AlLi2AsSe4 (R3m)
functional: ML-r²SCAN
cohesive energy (E_coh): 3.33 eV/atom

Mn2SiGePt2 (Pnma)
functional: ML-r²SCAN
cohesive energy (E_coh): 4.90 eV/atom

Hf3SnC2 (P63/mmc)
functional: ML-r²SCAN
cohesive energy (E_coh): 7.25 eV/atom

In6FeRh (I4/mmm)
functional: ML-r²SCAN
cohesive energy (E_coh): 3.11 eV/atom

AlZnMg3 (C2/m)
functional: ML-r²SCAN
cohesive energy (E_coh): 2.02 eV/atom

TiAg2BaO4 (I-42m)
functional: ML-r²SCAN
cohesive energy (E_coh): 5.06 eV/atom

Bi3AgO4Br2 (P1)
functional: ML-r²SCAN
cohesive energy (E_coh): 3.46 eV/atom

AuAg2Te3 (Immm)
functional: ML-r²SCAN
cohesive energy (E_coh): 2.72 eV/atom

PtRu3Y4 (Pmmm)
functional: ML-r²SCAN
cohesive energy (E_coh): 5.69 eV/atom

N18H15Cl3O2 (P-1)
functional: ML-r2SCAN+rVV10
cohesive energy (E_coh): 3.47 eV/atom

ZrRa3As10 (P63/mcm)
functional: ML-r²SCAN
cohesive energy (E_coh): 3.56 eV/atom

TiAl15Ge8O48 (P312)
functional: ML-r²SCAN
cohesive energy (E_coh): 5.58 eV/atom

Al4Au3IrMg2 (P-4m2)
functional: ML-r²SCAN
cohesive energy (E_coh): 4.02 eV/atom

AgNi6Ge (Pm-3)
functional: ML-r²SCAN
cohesive energy (E_coh): 4.28 eV/atom

InRuCo (Pnma)
functional: ML-r²SCAN
cohesive energy (E_coh): 4.32 eV/atom

BiSiF (Cmcm)
functional: ML-r²SCAN
cohesive energy (E_coh): 3.62 eV/atom

V2CaCs2O6Cl2 (Cm)
functional: ML-r²SCAN
cohesive energy (E_coh): 5.14 eV/atom

Sc3Ge2 (I-42d)
functional: ML-r²SCAN
cohesive energy (E_coh): 4.82 eV/atom

Pd7Ge2Sb (I4/mmm)
functional: ML-r²SCAN
cohesive energy (E_coh): 4.36 eV/atom

Ti2RhLa8 (C2/m)
functional: ML-r2SCAN+rVV10
cohesive energy (E_coh): 4.57 eV/atom

Ba5IrAu (C2/c)
functional: ML-r²SCAN
cohesive energy (E_coh): 3.27 eV/atom

Ti7Fe2 (C2/m)
functional: ML-r²SCAN
cohesive energy (E_coh): 4.78 eV/atom

ScTi12PtS3 (P213)
functional: ML-r2SCAN+rVV10
cohesive energy (E_coh): 5.42 eV/atom

MnK8P7F48 (P1)
functional: ML-r²SCAN
cohesive energy (E_coh): 4.14 eV/atom

C4H10FNAu3 (P21)
functional: ML-r2SCAN+rVV10
cohesive energy (E_coh): 3.92 eV/atom

HfY14Te4 (Fm-3m)
functional: ML-r²SCAN
cohesive energy (E_coh): 4.40 eV/atom

PbCu (Pmma)
functional: ML-r²SCAN
cohesive energy (E_coh): 3.19 eV/atom

Ta2Ti3Al2Si6Mo2 (C222)
functional: ML-r²SCAN
cohesive energy (E_coh): 5.70 eV/atom

AlIn6Sb7 (R3)
functional: ML-r2SCAN+rVV10
cohesive energy (E_coh): 2.99 eV/atom

Al3Co4Si (C2/m)
functional: ML-r²SCAN
cohesive energy (E_coh): 4.78 eV/atom

Pa2NbInSb5Rh15 (P-6m2)
functional: ML-r²SCAN
cohesive energy (E_coh): 5.45 eV/atom

Ta3MgN4 (P63/mmc)
functional: ML-r²SCAN
cohesive energy (E_coh): 6.96 eV/atom